These calculated values have been blurred a little, so none is exact.

The approximate HSE06 number for the E_bind (isolated defects minus complex) for neutral defects of the V_Ge-H_i complex in diamond-cubic germanium (Fd-3m) is about 2.46 eV.
The approximate r2SCAN number for the metastable transition level ε(2+/+) measured from the VBM of the Sc_Ga-Ga_i complex in wurtzite gallium mononitride (remark: Sc_Ga–Ga_i(+1) has rearranged away from the named sites) is 1.8 eV.
For a system consisting of Al on Si's site next to P on C's site in 4H-SiC (P63mc), the approximate r2SCAN lowest energy found relative to the nearest-neighbour configuration for defects 4.4 Å apart in charge state 0 is 0.0 eV.
The approximate r2SCAN+rVV10 with HSE06 band edges functional places the band offset CBM(K2PtCl6) − CBM(ZnSe) for K2PtCl6(110) (Fm-3m) on a ZnSe(110) (F-43m) substrate at -2.2 eV.
When the Be_Ga-Li_Ga complex in wurtzite gallium mononitride (remark: the host may rearrange around Be_Ga–Li_Ga(0)) is treated with approximate HSE06, the E_bind (isolated defects minus complex) for (Be_Ga-Li_Ga)⁰ from Be_Ga⁰ + Li_Ga⁰ is 0.95 eV.
With exchange and correlation described by approximate HSE06 + spin-orbit coupling, the band offset CBM(ZnSe) − CBM(Zn0.875Mg0.125Se) for a Zn0.875Mg0.125Se/ZnSe heterostructure, strained to ZnSe (001) is about 0.0 eV.
At the approximate r2SCAN level, the migration barrier in all three dimensions for V_Mo-mediated Ge_Mo diffusion in molybdenum (Im-3m, bcc) is 0.99 eV.
With the approximate r2SCAN+rVV10 functional, the rigid work of separation for the Zr(0001)/1L-GaTe junction (remark: the sheet didn't stay whole) works out to about 3.49 J/m².
Approximate r2SCAN (Ansatz, on a learned potential's structure, mesh ang: 48) E_seg per defect for a Σ19(331) Rh grain boundary with H at interstitial site 2 and Si at the tight substitutional site: about -0.2 eV.
Applied to V_Au-mediated Ru_Au diffusion in gold (Fm-3m, fcc), approximate r2SCAN gives the E_b (solute–vacancy, positive = attractive) as 0.1 eV.
In this work, the lowest energy found relative to the nearest-neighbour configuration for defects 4.74 Å apart in charge state -4 for the N_O-V_La complex in rhombohedral lanthanum aluminium oxide (R-3c) at the approximate r2SCAN level is -0.42 eV.
Applied to the C_N-Hf_Al complex in wurtzite aluminium nitride (P63mc), approximate r2SCAN gives the transition level ε(0/-) measured from the VBM as 5.09 eV.
System: Co migration by the interstitial mechanism in LiTaO3 (R3c, rhombohedral, charge +1, unpaired electrons: 2); functional: approximate HSE06; migration barrier in the (0 0 1) plane: about 0.81 eV.
For the arsenene/Sb2Te3 vdW heterojunction, approximate r2SCAN+rVV10 with HSE06 band edges gives the band offset CBM(arsenene) − CBM(Sb2Te3) as about 1.0 eV.
Estimated rigid work of separation for the TiS2/1L-PdSe2 junction (approximate r2SCAN+rVV10): 0.36 J/m².
